However they are worded, all statements below give machine-learned estimates of the named method's results, not calculations or measurements. Some random noise has been added.

ML-r2SCAN puts the segregation energy (final minus initial energy as the dopant leaves the semiconductor interior for the best interface site) for the Pd_i defect at the boundary between Si(110) and a film of Zr3Au (remark: an idealized interface) at -2.2 eV.
Here the best-site segregation energy for the amorphous AlO1.29N0.14/Si(001) heterointerface hosting an interstitial Ru atom (remark: an idealized interface; a learned potential made the glass) is given by ML-r2SCAN as about 0.2 eV.
Evaluating the segregation energy (final minus initial energy as the dopant leaves the semiconductor interior for the best interface site) for the C_i defect where NiB meets Si(001) (remark: an idealized interface) with ML-r2SCAN gives -1.7 eV.
Density functional theory with ML-r2SCAN puts the segregation energy (best interface site versus semiconductor bulk, negative values favour pile-up) for substitutional Be on the Si site sitting between the RhSi film and the SiGe(110) surface (remark: an idealized interface) at -1.2 eV.
We report the ML-r2SCAN minimum segregation energy (interface minus semiconductor interior, at the most favourable site) for an interface between amorphous Al0.5Ca0.5O0.91N0.23 and Si3Ge(001) containing substitutional C (remark: an idealized interface; a learned potential made the glass) as -1.2 eV.
The ML-r2SCAN value of the interface segregation energy (referenced to the dopant inside the semiconductor, negative if the best interface site attracts it) for Sb substituting for Si where Tm (hcp) meets SiGe(001) (remark: an idealized interface) is about -1.3 eV.
ML-r2SCAN puts the bulk-to-interface transfer energy (dopant energy at the best interface site minus that in the semiconductor) for a substitutional Te atom at the interface that Si(110) forms with TiB (remark: an idealized interface) at about -1.7 eV.
Checked the ML-r2SCAN segregation energy (final minus initial energy as the dopant leaves the semiconductor interior for the best interface site) for an extra Sc atom between lattice sites at an interface site in the Rh2Si/SiGe(001) stack (remark: an idealized interface) and got -2.6 eV.
For the dopant segregation energy (best interface site relative to the semiconductor interior, negative if the interface is preferred) for one N atom in an interstitial position at the boundary between Si(001) and a film of Li (bcc) (remark: an idealized interface), the ML-r2SCAN value is -1.76 eV.
Going by ML-r2SCAN, the segregation energy per dopant atom for N at an interstitial site at an interface site in the amorphous SiO2/Si(001) stack (remark: an idealized interface; a learned potential made the glass) should be -1.2 eV.
We consider a single N interstitial in the interfacial region of RhSn2/Si(111) (remark: an idealized interface), for which the ML-r2SCAN dopant segregation energy is about -1.96 eV.
ML-r2SCAN | the C-on-Si substitution at the boundary between Si(001) and a film of amorphous SnO2 (remark: an idealized interface; a learned potential made the glass) | minimum segregation energy (interface minus semiconductor interior, at the most favourable site) | -2.1 eV
The ML-r2SCAN functional places the minimum segregation energy (interface minus semiconductor interior, at the most favourable site) for Bi occupying one Si site at the interface of Si(001) with an overlayer of RhGe (remark: an idealized interface) at about -1.2 eV.
The value we adopt for the ML-r2SCAN segregation energy (final minus initial energy as the dopant leaves the semiconductor interior for the best interface site) of substitutional Ge at the junction of amorphous Sn0.6Zn0.4O1.6 and Si(001) (remark: an idealized interface; a learned potential made the glass) is 0.0 eV.
ML-r2SCAN segregation energy for Al substituting for Si in the interfacial region of amorphous Hf2La2O7/Si(001) (remark: an idealized interface; a learned potential made the glass): -0.90 eV.
ML-r2SCAN predicts the minimum segregation energy (interface minus semiconductor interior, at the most favourable site) for a single Li interstitial in the interfacial region of TiC/Ge(111) (remark: an idealized interface) to be -0.1 eV.
